Task: estimate the ML-r2SCAN+U+rVV10 result for monoclinic Nb4Fe4MoO15 (space group #8).
Answer: E_f -2.3 eV per atom

Q: What does ML-DFT-r2SCAN give for orthorhombic PdSn4 (space group #68)?
A: The K0 is 66 GPa.

Q: What does ML-r2SCAN+rVV10 with HSE06 band edges give for PbTiO3(100) (Pm-3m)/RbPO3(100) (Amm2)?
A: The valence band offset (PbTiO3 relative to RbPO3) is 2.6 eV.

Q: What does ML-r2SCAN+rVV10 give for monolayer phosphorene on Pd(100)?
A: The ideal work of separation (unrelaxed) is 3.1 J/m^2.

Task: estimate the ML-DFT-r2SCAN result for amorphous La87Hf13 oxide (remark: a learned potential made the glass).
Answer: dielectric constant κ (static) 26

Q: What does ML-r2SCAN+rVV10 give for ZnP2(001) (P43212) on top of Rb2SnCl6(100) (Fm-3m) (remark: this method failed a lab check)?
A: The work per unit area to separate the interface into two free surfaces is 0.2 J/m^2.

Task: estimate the ML-r2SCAN with HSE06 band edges result for a film of PdCoO2 on AlGaSb2(110) (remark: this method failed a lab check).
Answer: n-SBH 0.5 eV

Q: What does ML-DFT-r2SCAN give for BaCuO2Br (space group Cmcm)?
A: The valence-band hole effective mass is 2.3 m_e.